Estimates from a network trained on simulations for possibly hypothetical materials

We ran ML-r²SCAN on tetragonal Y2Pd4Sn3Zn in P-4m2, No. 115 and found that its cohesive energy with SOC is 4.2 eV atom⁻¹.
We ran ML-r²SCAN on MgNiAuGa in I-4m2 and found that its cohesive energy with SOC is 3.5 eV atom⁻¹.
When tetragonal Sr4Si8As3Pt3O3 in I4mm, No. 107 is calculated with ML-r2SCAN+rVV10, the cohesive energy with SOC is 5.2 eV atom⁻¹.
When orthorhombic K3Sn2I4Cl3 in Imm2, No. 44 is calculated with ML-r2SCAN+rVV10, the cohesive energy with SOC is 2.8 eV atom⁻¹.
We ran ML-r²SCAN on tetragonal Zr12TaAl3 in P4/mmm, No. 123 and found that its cohesive energy with SOC is 5.5 eV atom⁻¹.
When cubic CrO3 (chromium trioxide) in Im-3, No. 204 is calculated with ML-r²SCAN, the cohesive energy with SOC is 4.6 eV atom⁻¹.
We ran ML-r²SCAN on monoclinic La2Pd6BHo in C2/m, No. 12 and found that its cohesive energy with SOC is 5.1 eV atom⁻¹.
We ran ML-r2SCAN+rVV10 on orthorhombic NbSbSe3 in Pnma, No. 62 and found that its cohesive energy with SOC is 4.1 eV atom⁻¹.
We ran ML-r2SCAN+rVV10 on rhombohedral FrK2Ag3As2 in R-3m, No. 166 and found that its cohesive energy with SOC is 2.7 eV atom⁻¹.
We ran ML-r²SCAN on cubic TcCr3N4 in Pm-3m, No. 221 and found that its cohesive energy with SOC is 5.0 eV atom⁻¹.
When monoclinic La8NiAu2 in C2/m, No. 12 is calculated with ML-r²SCAN, the cohesive energy with SOC is 4.2 eV atom⁻¹.
We ran ML-r2SCAN+rVV10 on orthorhombic CuMgNiCoSe4 in Cmm2, No. 35 and found that its cohesive energy with SOC is 3.7 eV atom⁻¹.
When AlCuSn3Pd2 in P3m1 is calculated with ML-r²SCAN, the cohesive energy with SOC is 3.9 eV atom⁻¹.
When orthorhombic Zn4Ga2Pt3Au12 in Pbcn, No. 60 is calculated with ML-r²SCAN, the cohesive energy with SOC is 3.5 eV atom⁻¹.
We ran ML-r²SCAN on tetragonal Y2CoCuSn2 in I41md, No. 109 and found that its cohesive energy with SOC is 4.3 eV atom⁻¹.
We ran ML-r²SCAN on tetragonal Mg5Pt in P4/mmm, No. 123 and found that its cohesive energy with SOC is 2.6 eV atom⁻¹.
We ran ML-r²SCAN on orthorhombic Ba2Rh5Au5 in Pmmm, No. 47 and found that its cohesive energy with SOC is 4.3 eV atom⁻¹.
We ran ML-r²SCAN on Sc9Zn2Sn in P4/mmm and found that its cohesive energy with SOC is 3.8 eV atom⁻¹.
When monoclinic Cs2Tl2RuO4 in C2/m, No. 12 is calculated with ML-r2SCAN+rVV10, the cohesive energy with SOC is 3.8 eV atom⁻¹.
When orthorhombic CaCuScTeSe2 in Cmcm, No. 63 is calculated with ML-r2SCAN+rVV10, the cohesive energy with SOC is 4.5 eV atom⁻¹.
We ran ML-r2SCAN+rVV10 on monoclinic Tl2Ga2Te3 in C2/m, No. 12 and found that its cohesive energy with SOC is 2.6 eV atom⁻¹.
We ran ML-r2SCAN+rVV10 on monoclinic BaSrHf3Bi2S10 in C2/m, No. 12 and found that its cohesive energy with SOC is 5.0 eV atom⁻¹.
We ran ML-r²SCAN on IrPtInAl in P4mm and found that its cohesive energy with SOC is 5.0 eV atom⁻¹.
When monoclinic Cs3YBi2S6 in C2/m, No. 12 is calculated with ML-r2SCAN+rVV10, the cohesive energy with SOC is 3.7 eV atom⁻¹.
When Ta2NbMoSe8 in Pmm2 is calculated with ML-r2SCAN+rVV10, the cohesive energy with SOC is 5.0 eV atom⁻¹.
We ran ML-r2SCAN+rVV10 on monoclinic Fr2BrF in Pc, No. 7 and found that its cohesive energy with SOC is 3.3 eV atom⁻¹.
When Pt2In in P-3m1 is calculated with ML-r²SCAN, the cohesive energy with SOC is 4.6 eV atom⁻¹.
We ran ML-r²SCAN on tetragonal Fr2OsO2Cl4 in I4/mmm, No. 139 and found that its cohesive energy with SOC is 3.8 eV atom⁻¹.
We ran ML-r2SCAN+rVV10 on LiEuPSe4 in Ama2 and found that its cohesive energy with SOC is 3.7 eV atom⁻¹.
When monoclinic Li4InSbO6 in C2, No. 5 is calculated with ML-r²SCAN, the cohesive energy with SOC is 4.3 eV atom⁻¹.
We ran ML-r2SCAN+rVV10 on triclinic Rb4CdSnI2Br2Cl4 in P-1, No. 2 and found that its cohesive energy with SOC is 2.9 eV atom⁻¹.
We ran ML-r²SCAN on Mg5GaSn3 in P63/mcm and found that its cohesive energy with SOC is 2.4 eV atom⁻¹.